# Estimates from a network trained on simulations for possibly hypothetical materials

Calculations on Ge30H34N8O8 (C2/c, #15) with ML-r²SCAN+rVV10 yield an average electron effective mass of 2.46 m_e.